Crystal & Theory & Interface dipole [eV] \\
\hline
cubic Ge(100) on cubic HfO₂(110) & ML-r2SCAN+rVV10 & 1.92 \\
tetragonal BaNb₇O₉(001) on rhombohedral Y₆WO₁₂(11-20) & ML-r2SCAN+rVV10 & 1.20 \\
rhombohedral KDyS₂(0001) on half-Heusler ThNiSn(110) & ML-r2SCAN+rVV10 & -2.27 \\
Cmcm Ta3N5(001) on I41/a SrWO4(001) & ML-r2SCAN+rVV10 & 0.28 \\
A15 Cr₃Si(110) on tetragonal SnO₂(110) & ML-r2SCAN+rVV10 & -1.87 \\
cubic RbBr(110) on β-SiB₃(100), fit 2 & ML-r2SCAN+rVV10 & -2.28 \\
body-centered cubic W(110) on cubic CaO(100) & ML-r2SCAN+rVV10 & 3.35 \\
monoclinic Nb₂Se(001) on cubic Rb₂TeCl₆(111) & ML-r2SCAN+rVV10 & -0.24 \\
B3 AlSb(110) on monoclinic Y₂SiO₅(10-1) & ML-r2SCAN+rVV10 & 0.97 \\
tetragonal HgCdTe₂(001) [zincblende (100)] on tetragonal AgAlS₂(101) & ML-r2SCAN+rVV10 & -0.73 \\
Fm-3m Rb2Se(111) on P-62m SrP(10-10) & ML-r2SCAN+rVV10 & -1.70 \\
Pm-3m CsPbCl3(100) on P-3m1 Ba5Nb4O15(0001) & ML-r2SCAN+rVV10 & 1.62 \\
cubic SrMg(100) on β-TeO₃(0001) & ML-r2SCAN+rVV10 & -3.42 \\
bcc Cs(100) on tetragonal CdSiAs₂(110) & ML-r2SCAN+rVV10 & -2.36 \\
hexagonal Ti₂GaC(0001) on cubic Ar(111), fit 2 & ML-r2SCAN+rVV10 & 0.76 \\
orthorhombic SrBi₂Ta₂O₉(100) on monoclinic Te₂O₅(001) & ML-r2SCAN+rVV10 & 0.47 \\